Estimates from a network trained on simulations.

Calculations on NbBO₃ (101̄4) (R3̄c) with ML-r2SCAN+U+rVV10 yield an ionization potential (IP) of 4.65 eV. With ML-r2SCAN meta-GGA, we obtain for Sr₃BO₄F (112) (I4/mcm) an ionization potential (IP) of 3.32 eV. Calculations on the (010) surface of Ba3In2(PO4)4 (P21/c) with ML-r2SCAN meta-GGA yield an ionization potential (IP) of 6.19 eV. Calculations on Zn₄MnO₅ (010) (Immm) with ML-r2SCAN meta-GGA yield an ionization potential (IP) of 3.90 eV. Calculations on BaYCuO₃ (001) (P2₁/m) with ML-r2SCAN meta-GGA yield an ionization potential (IP) of 3.31 eV. Calculations on rhombohedral double perovskite Ba₂BiSbO₆ (101̄1) with ML-r2SCAN meta-GGA yield an ionization potential (IP) of 3.64 eV. Calculations on Na₂CuF₅ (031) (Imm2) with ML-r2SCAN meta-GGA yield an ionization potential (IP) of 7.97 eV. With ML-r2SCAN+rVV10, we obtain for the (10-14) surface of RbAgLaBr5 (R-3m) an ionization potential (IP) of 6.47 eV.